# ML estimates (not simulated directly)

KNb3O8 (space group Cmcm), Cl on O's site by ML-r2SCAN with HSE06 band edges (remark: further charges may be stable) => donor level (+/0) above E_v 3.7 eV
Hf7As4P12RuO56 (space group P-1), Ru vacancy by ML-r2SCAN with HSE06 band edges (remark: further charges may be stable) => donor level (+/0) above E_v 0.4 eV
SnZn2SiAs4 (space group I-4), tin-site indium by ML-r2SCAN with HSE06 band edges (remark: further charges may be stable) => donor level (+/0) above E_v 0.0 eV
silver aluminum sulfide (space group I-42d), silver-site samarium by ML-HSE06 (remark: further charges may be stable; 4f levels left out) => donor level (+/0) above E_v 2.7 eV
aluminum sulfide (space group Imm2), aluminum-site magnesium by ML-r2SCAN with HSE06 band edges (remark: further charges may be stable) => donor level (+/0) above E_v 0.4 eV
Cd3Mg2Se5 (space group I-4m2), cadmium-site lithium by ML-HSE06 (remark: further charges may be stable) => donor level (+/0) above E_v 0.1 eV
Cs2Zn(H2S2O7)2·2H2O (space group P-1), oxygen interstitial by ML-HSE06 (remark: further charges may be stable) => donor level (+/0) above E_v 1.7 eV
CdSe (space group P63mc), interstitial Se by ML-HSE06 (remark: further charges may be stable) => donor level (+/0) above E_v 0.4 eV
ScGa2N3 (space group Imm2), nitrogen vacancy by ML-DD-RSH-CAM (remark: further charges may be stable) => donor level (+/0) above E_v 3.0 eV
PuYK2Se4 (space group P2/m), potassium interstitial by ML-r2SCAN+rVV10 with HSE06 band edges (remark: further charges may be stable) => donor level (+/0) above E_v 2.0 eV
LaBiOS2 (space group C2/m), Hf on La's site by ML-HSE06 (remark: further charges may be stable) => donor level (+/0) above E_v 2.0 eV
Al5Bi3O12 (space group Ia-3d), aluminum-site lanthanum by ML-HSE06 (remark: further charges may be stable) => donor level (+/0) above E_v 0.7 eV